# Machine-learning estimates for materials that may not exist (not calculations)

ordered Ba0.25Sr0.75Ag (space group Pm, #6) / ML-DFT (r2SCAN) / mass density: 5.4 g cm⁻³
zinc hydride (space group Ibam, #72) / ML-r2SCAN+rVV10 / mass density: 3.2 g cm⁻³